All results below come from a machine-learned surrogate that estimates what the named method would give; none is a calculation or measurement. Some random noise has been added.

ML-HSE06 binding energy (energy released when two neutral defects form a neutral pair) for the Ti-on-W substitution immediately neighbouring one Ru atom adsorbed on the sheet in monolayer WS2: 2.4 eV.
Turning to GaSb (F-43m) containing Ru occupying one Ga site and the Cl_i defect as nearest neighbours, the ML-HSE06 binding energy (neutral pair relative to its separate neutral parts, positive if bound) amounts to 1.2 eV.
This section concerns Sr occupying one Si site as a nearest neighbour of a single Cu atom replacing Zr in ZrSiO4 (I41/amd) (remark: all defects neutral), whose pair binding energy in ML-HSE06 is 2.49 eV.
Applied to WS2 (P63/mmc) with an extra N atom between lattice sites sitting right next to Si on the S sublattice (remark: all defects neutral), ML-HSE06 gives the defect-pair binding energy as 1.8 eV.
Turning to the 1NN complex of a single Au interstitial with Ti substituting for Ga in zinc-blende GaAs, the ML-HSE06 pair binding energy (neutral charge states, negative if unbound) amounts to about 1.3 eV.
ML-HSE06 predicts the complex binding energy (sum of the two neutral formation energies minus that of the neutral pair) for the nearest-neighbour pair of the V_Si defect and a single Br atom replacing C in 3C-SiC to be 5.97 eV.
The predicted pair stabilization energy (energy saved by combining two neutral defects into a neutral complex) for the 1NN complex of substitutional Co on the Hf site with a single Te atom replacing O in HfSiO4 (I41/amd), using ML-HSE06, is 3.5 eV.
Result for the V_S defect as a nearest neighbour of substitutional Sb on the Mo site in monolayer MoS2, ML-HSE06 level, binding energy (energy released when two neutral defects form a neutral pair): 2.8 eV.
For the nearest-neighbour configuration of an extra H atom between lattice sites and a single Ta atom replacing Al in LaAlO3 (R-3c), we find the ML-HSE06 defect binding energy (pair and separate parts all uncharged, positive means bound) to be 1.5 eV.
